Estimated by a model fitted to DFT

## film of Nb4AlC3 (0001) [P6_3/mmc] on RuGa2 (010) [Fddd]
ML-predicted r2SCAN+rVV10 results
remark: this method failed a lab check: work of separation
work of interfacial separation: 3.95 J/m²

## film of ScGe2 (010) [Cmcm] on NbN (10-10) [P-6m2]
ML-predicted r2SCAN+rVV10 results
work of interfacial separation: 2.26 J/m²

## film of Cs2TeCl6 (110) [Fm-3m] on Cu2GeS3 (010) [Cc]
ML-predicted r2SCAN+rVV10 results
work of interfacial separation: 0.32 J/m²

## film of Ag (110) [Fm-3m] on PtAs2 (100) [Pa-3]
ML-predicted r2SCAN+rVV10 results
remark: this method failed a lab check: work of separation
work of interfacial separation: 1.66 J/m²

## Pnma Ni3B(010) on I4/mcm Co2B(101)
ML-predicted r2SCAN+rVV10 results
work of interfacial separation: 4.88 J/m²

## V-terminated SrVO3 (001) covered by Nb (110)
ML-predicted r2SCAN+rVV10 results
remark: this method has passed no lab check, and failed one on pairs that react
work of separation (WoS): 3.48 J/m²

## film of CeO2 (110) [Fm-3m] on CoF2 (110) [P4_2/mnm]
ML-predicted r2SCAN+rVV10 results
work of interfacial separation: 0.86 J/m²

## I4/mcm Mo5Ge3(100) on Pm-3n V3Ge(100)
ML-predicted r2SCAN+rVV10 results
work of interfacial separation: 3.61 J/m²

## film of AgScO2 (01-12) [R-3m] on BaHI (001) [P4/nmm]
ML-predicted r2SCAN+rVV10 results
work of interfacial separation: 0.3 J/m²

## film of Fe (111) [Im-3m] on Hf5Si3 (0001) [P6_3/mcm]
ML-predicted r2SCAN+rVV10 results
work of interfacial separation: 3.9 J/m²

## film of ZrPtGe (101) [Pnma] on TaN (10-10) [P-62m]
ML-predicted r2SCAN+rVV10 results
work of interfacial separation: 3.42 J/m²

## film of Cd (0001) [P6_3/mmc] on Ge (111) [Fd-3m]
ML-predicted r2SCAN+rVV10 results
remark: this method failed a lab check: work of separation
work of interfacial separation: 1.36 J/m²

## film of Zr (10-10) [P6_3/mmc] on Ca3BN3 (110) [P4/mmm]
ML-predicted r2SCAN+rVV10 results
remark: this method failed a lab check: work of separation
work of interfacial separation: 2.13 J/m²

## film of Zr (0001) [P6_3/mmc] on Sr2Nb5O9 (001) [P4/mmm]
ML-predicted r2SCAN+rVV10 results
work of interfacial separation: 2.67 J/m²

## I4/mcm Mo2B(101) on R-3m CaCN2(01-12)
ML-predicted r2SCAN+rVV10 results
remark: this method failed a lab check: work of separation
work of interfacial separation: 1.51 J/m²

## film of PtSn (10-10) [P6_3/mmc] on TaON (100) [P2_1/c]
ML-predicted r2SCAN+rVV10 results
remark: this method failed a lab check: work of separation
work of interfacial separation: 0.79 J/m²

## film of Cr3Si (110) [Pm-3n] on Mg (10-11) [P6_3/mmc]
ML-predicted r2SCAN+rVV10 results
work of interfacial separation: 2.86 J/m²

## I41/a CaWO4(001) on I4/mmm Ba2SnO4(001)
ML-predicted r2SCAN+rVV10 results
work of interfacial separation: 0.48 J/m²

## NaF (110) covered by In (101)
ML-predicted r2SCAN+rVV10 results
remark: this method failed a lab check: a work of adhesion's change between two substrates
work of separation (WoS): 0.44 J/m²

## I4/mmm Pt2Si(101) on I4/mcm Hf2Ge(112)
ML-predicted r2SCAN+rVV10 results
work of interfacial separation: 3.71 J/m²

## film of BaWO4 (001) [I4_1/a] on SrSnO3 (101) [Pnma]
ML-predicted r2SCAN+rVV10 results
work of interfacial separation: 1.34 J/m²

## film of Co2MnAl (100) [Fm-3m] on LaZn5 (0001) [P6/mmm]
ML-predicted r2SCAN+rVV10 results
work of interfacial separation: 3.4 J/m²

## film of Co2B (110) [I4/mcm] on Cs2ZrCl6 (111) [Fm-3m]
ML-predicted r2SCAN+rVV10 results
remark: this method failed a lab check: work of separation
work of interfacial separation: 0.78 J/m²

## Fd-3m C(111) on P63/mmc MoS2(0001)
ML-predicted r2SCAN+rVV10 results
work of interfacial separation: 0.99 J/m²

## film of Zr5Al3C (10-10) [P6_3/mcm] on TiSi2 (001) [Cmcm]
ML-predicted r2SCAN+rVV10 results
work of interfacial separation: 3 J/m²

## film of YZn (100) [Pm-3m] on InSb (110) [F-43m]
ML-predicted r2SCAN+rVV10 results
remark: this method failed a lab check: work of separation
work of interfacial separation: 1.88 J/m²

## P63/mcm Sc5Ge3(10-10) on F-43m GaAs(110)
ML-predicted r2SCAN+rVV10 results
remark: this method failed a lab check: work of separation
work of interfacial separation: 2.09 J/m²

## film of TaO2 (100) [P4_2/mnm] on Ta5N6 (0001) [P6_3/mcm]
ML-predicted r2SCAN+rVV10 results
work of interfacial separation: 2.24 J/m²

## film of TaN (10-10) [P-6m2] on ZrRu (100) [Pm-3m]
ML-predicted r2SCAN+rVV10 results
work of interfacial separation: 3.91 J/m²

## P6/mmm ThNi2(10-11) on Pm-3m ThRh3(100)
ML-predicted r2SCAN+rVV10 results
work of interfacial separation: 4.4 J/m²

## film of CaAg (001) [Cmcm] on Co2Si (100) [Pnma]
ML-predicted r2SCAN+rVV10 results
work of interfacial separation: 2.61 J/m²

## F-43m CdSe(100) on P-4m2 Si3Ge(110) [diamond structure (100)]
ML-predicted r2SCAN+rVV10 results
work of interfacial separation: 1.41 J/m²